Q: What does ML-HSE06 give for amorphous Co59Ta35Al6 oxide (remark: a learned potential made the glass)?
A: The predicted gap with tail states is 4.27 eV.

Task: estimate the ML-HSE06 result for a-Si₂₀.₄Sr₁₄Y₅.₆O₅₄.₁N₆ (remark: a learned potential made the glass).
Answer: predicted gap with tail states 4.65 eV

Task: estimate the ML-r²SCAN result for a-La-Al-Si-O (cation ratio La:Al:Si = 45:40:15) (remark: a learned potential made the glass).
Answer: predicted gap with tail states 4.24 eV

Q: What does ML-HSE06 give for amorphous gallium-germanium-arsenic-tellurium (9 at.% Ga, 10 at.% Ge, 56 at.% As and 25 at.% Te) (remark: a learned potential made the glass)?
A: The predicted gap without tail states is 1.51 eV.

Q: What does ML-r2SCAN+D3 give for amorphous gallium-arsenic-selenium-sulfur (27 at.% Ga, 15 at.% As, 20 at.% Se and 38 at.% S) (remark: a learned potential made the glass)?
A: The predicted gap without tail states is 1.94 eV.

Task: estimate the ML-HSE06 result for amorphous As89Y11 oxide (remark: a learned potential made the glass).
Answer: predicted gap with tail states 4.43 eV

Q: What does ML-HSE06 give for amorphous arsenic-antimony-tellurium-oxygen (25 at.% As, 10 at.% Sb, 44 at.% Te and 21 at.% O) (remark: a learned potential made the glass)?
A: The predicted gap without tail states is 1.63 eV.

Q: What does ML-r²SCAN give for amorphous Ge95Al5 oxide (remark: a learned potential made the glass)?
A: The predicted gap with tail states is 3.78 eV.

Q: What does ML-HSE06 give for amorphous As60Ta25Ti15 oxynitride with 17% N (remark: a learned potential made the glass)?
A: The predicted gap with tail states is 3.31 eV.

Task: estimate the ML-HSE06 result for a-Si-Al-Ta-O (cation ratio Si:Al:Ta = 69:26:5) (remark: a learned potential made the glass).
Answer: predicted gap with tail states 5.58 eV

Task: estimate the ML-HSE06 result for a-Ti₁₉.₃Si₁₆.₄O₅₀.₂N₁₄.₁ (remark: a learned potential made the glass).
Answer: predicted gap with tail states 3.08 eV

Q: What does ML-HSE06 give for amorphous silicon-tellurium (21 at.% Si and 79 at.% Te) (remark: a learned potential made the glass)?
A: The predicted gap without tail states is 1.53 eV.

Task: estimate the ML-r²SCAN result for amorphous Si90Al10 oxynitride with 36% N (remark: a learned potential made the glass).
Answer: predicted gap with tail states 3.79 eV

Q: What does ML-HSE06 give for amorphous As45Sb9Se46 (remark: a learned potential made the glass)?
A: The predicted gap without tail states is 1.96 eV.

Q: What does ML-r²SCAN give for amorphous S58Ti42 oxide (remark: a learned potential made the glass)?
A: The predicted gap with tail states is 2.63 eV.

Task: estimate the ML-HSE06 result for amorphous scandium-germanium-arsenic-tellurium-sulfur (7 at.% Sc, 28 at.% Ge, 9 at.% As, 38 at.% Te and 18 at.% S) (remark: a learned potential made the glass).
Answer: predicted gap without tail states 1.60 eV

Task: estimate the ML-r²SCAN result for amorphous Si39Y37La24 oxide (remark: a learned potential made the glass).
Answer: predicted gap with tail states 4.48 eV

Q: What does ML-HSE06 give for amorphous gallium-arsenic-selenium-sulfur (7 at.% Ga, 31 at.% As, 51 at.% Se and 11 at.% S) (remark: a learned potential made the glass)?
A: The predicted gap without tail states is 2.14 eV.

Q: What does ML-HSE06 give for a-Al-Si-Y-O (cation ratio Al:Si:Y = 45:41:14) (remark: a learned potential made the glass)?
A: The predicted gap with tail states is 5.64 eV.

Q: What does ML-HSE06 give for amorphous germanium-silicon-arsenic (66 at.% Ge, 8 at.% Si and 26 at.% As) (remark: a learned potential made the glass)?
A: The predicted gap without tail states is 1.60 eV.

Q: What does ML-HSE06 give for amorphous silicon-antimony-selenium (8 at.% Si, 7 at.% Sb and 85 at.% Se) (remark: a learned potential made the glass)?
A: The predicted gap without tail states is 2.08 eV.

Task: estimate the ML-r2SCAN+D3 result for amorphous gallium-silicon-arsenic-selenium (14 at.% Ga, 11 at.% Si, 25 at.% As and 50 at.% Se) (remark: a learned potential made the glass).
Answer: predicted gap without tail states 1.76 eV

Q: What does ML-r²SCAN give for a-Si₂₃.₃Al₁₅.₅O₄₄.₁N₁₇.₁ (remark: a learned potential made the glass)?
A: The predicted gap with tail states is 3.68 eV.

Task: estimate the ML-r2SCAN+D3 result for a-Si₇As₃ (remark: a learned potential made the glass).
Answer: predicted gap without tail states 1.70 eV

Task: estimate the ML-HSE06 result for amorphous Te27As16S57 (remark: a learned potential made the glass).
Answer: predicted gap without tail states 1.95 eV

Q: What does ML-HSE06 give for amorphous silicon-antimony (16 at.% Si and 84 at.% Sb) (remark: a learned potential made the glass)?
A: The predicted gap without tail states is 1.32 eV.

Task: estimate the ML-r²SCAN result for a-Ga-Al-Ta-O (cation ratio Ga:Al:Ta = 54:36:10) (remark: a learned potential made the glass).
Answer: predicted gap with tail states 3.63 eV

Task: estimate the ML-r2SCAN+D3 result for amorphous silicon-tellurium-selenium (14 at.% Si, 28 at.% Te and 58 at.% Se) (remark: a learned potential made the glass).
Answer: predicted gap without tail states 1.38 eV

Q: What does ML-HSE06 give for a-Si₂₅.₇La₈.₃Y₃.₈O₄₇.₂N₁₄.₉ (remark: a learned potential made the glass)?
A: The predicted gap with tail states is 4.60 eV.

Task: estimate the ML-HSE06 result for a-(Ga₀.₈₂La₀.₁₈)₂O₃ (remark: a learned potential made the glass).
Answer: predicted gap with tail states 4.43 eV

Task: estimate the ML-HSE06 result for a-Y₁₉.₃Si₁₆.₉Ti₄O₃₇.₇N₂₂.₁ (remark: a learned potential made the glass).
Answer: predicted gap with tail states 3.55 eV

Q: What does ML-r2SCAN+D3 give for amorphous gallium-germanium-tellurium-sulfur (12 at.% Ga, 21 at.% Ge, 40 at.% Te and 27 at.% S) (remark: a learned potential made the glass)?
A: The predicted gap without tail states is 1.20 eV.